Surrogate-model predictions for known or invented materials

We ran ML-r2SCAN on MnFePt4 [P4/mmm] and found that its bulk elastic modulus is 216 GPa. We ran ML-r2SCAN on Ca2Zn3Ga4Cu4Au4 [Pmm2] and found that its bulk elastic modulus is 94 GPa. When the Zr4IrZn(100) surface [I422] is calculated with ML-r2SCAN, the surface energy is 1.85 J/m². We ran ML-r2SCAN on RbSr2P3O10 [P4/mmm] and found that its conduction-band effective mass is 0.52 m_e. When Sb2N5F11 [C2/c] is calculated with ML-GW (G0W0@r2SCAN), the estimated E_gap is 9.31 eV. We ran ML-HSE06+SOC on In0.5625Ga0.4375Sb/InP on InAs(001) (remark: this method failed a lab check) and found that its valence-band edge of In0.5625Ga0.4375Sb above that of InP is 1.05 eV. We ran ML-r2SCAN+U on the (210) surface of Ra2MgPuO6 [Fm-3m] (from the bulk band edges) and found that its E_vac − E_VBM is 4.37 eV. When Nb20Co9C9 [C2/c] is calculated with ML-r2SCAN, the bulk elastic modulus is 221 GPa. When a neutral barium vacancy (V_{Ba}) in Ba3CoZr2O9 [P-3m1] (Ba-rich conditions) is calculated with ML-r2SCAN, the ΔEf is 9.55 eV. When a native copper interstitial (Cu_{i}) in AcCuSe2 [P21/c] is calculated with ML-DD-RSH-CAM (remark: further charges may be stable), the (+1/0) defect level above the top of the valence band is 2.14 eV. We ran ML-RPBE on the Zr2SiPSe2(001) surface [P-4m2] and found that its H adsorption energy (RPBE) is 0.97 eV. We ran ML-r2SCAN with HSE06 band edges on the InGaP2(001)–Mg2Cu interface (remark: this method failed a lab check) and found that its n-type Schottky barrier height is 0.65 eV. When Zn2PdO4 [P4122] is calculated with ML-r2SCANh, the electronic part of the relative permittivity (εel) is 5.75. When bilayer PdPS3 is calculated with ML-r2SCAN+rVV10 (remark: this method failed a lab check), the W_sep is 0.276 J/m². When Ca15Ga5Si2Ir [P3] is calculated with ML-r2SCAN, the unscreened plasma frequency is 1.41 eV. We ran ML-r2SCAN+rVV10 on the Li2Tl2TiTe4(011) surface [Ibam] and found that its E_vac − E_VBM is 5.00 eV.